Surrogate-model predictions for possibly hypothetical materials (not simulated directly).

RbSbOBr4 (C2/m); ML-r²SCAN+rVV10; hole effective mass m_h* 1.94 mₑ
Zn4P6N12S (I-43m); ML-DFT-r2SCAN; hole effective mass m_h* 3.09 mₑ
monoclinic Ag2ThI6 (C2/m); ML-r²SCAN+rVV10; hole effective mass m_h* 1.23 mₑ
tetragonal C10H16Cl2N4O8 (P-4b2); ML-r²SCAN+rVV10; hole effective mass m_h* 11.3 mₑ